Neural-network predictions for materials that may not exist.

[ML-r2SCAN] orthorhombic Ni2RuRh3Si4 (#23): interband imaginary permittivity ε″ at 1.25 eV = 24.2
[ML-r²SCAN+rVV10 shifted to the HSE06 gap] monoclinic K3CrIn3Bi3O12 (#11): direct absorption coefficient at 589 nm = 0.0 per μm
[ML-r2SCAN] Sc2MgS4 (Fd-3m): conduction-band polaron binding energy = 64 meV
[ML-HSE06] BaFeOP (P21/c): magnetic moment = 0.000 μB per atom
[ML-r2SCAN] tetragonal Ce4PuO10 (#87): density-of-states mass md* for holes = 6.8 mₑ
[ML-HSE06] tetragonal TiSnO4 (#109), point defect Sb_Sn (remark: further charges may be stable): transition level ε(+/0) measured down from the CBM = 0.38 eV
[ML-r²SCAN+rVV10 shifted to the HSE06 gap] monoclinic Cs2Np2SnSe6 (#12): optical birefringence at 589 nm = 0.74
[ML-r2SCAN] Ni3Ga2 (R-3m): ε1 at 633 nm = -4.8
[ML-r²SCAN+rVV10] rhombohedral CsAcAlZnSnSe5 (#146), at 300 kelvin: CV/V = 1.27 MJ/(m³ K)
[ML-r²SCAN+SOC] Li4Ag4BiRhF14 (F-43m): electronic band gap at the r2SCAN+SOC level = 2.25 eV
[ML-r²SCAN+U+rVV10] cubic NiPbCl4 (#216): largest local moment = 1.66 Bohr magnetons
[ML-r²SCAN+U] orthorhombic Ca3Co2O7 (#36): elastic constant C11 = 247 GPa
[ML-r2SCAN] triclinic Cs4MnFe3C12N12 (#2), at 300 kelvin: percentage contribution of tunneling to thermal conductivity = 33.6
[ML-r²SCAN+rVV10 shifted to the HSE06 gap] InGaPo3 (Cc): direct absorption onset at α = 1 μm⁻¹ = 0.76 eV
[ML-r2SCAN] trigonal Sr2CdS3 (#164), at 300 kelvin: lattice heat conductivity = 2.13 W m-1 K-1
[ML-r2SCAN] tetragonal Lu2GaRuAs2O2 (#115): electrical resistivity times electron mean free path (ρ·λ) for transport along the best axis = 20.3 ×10⁻¹⁶ Ω m²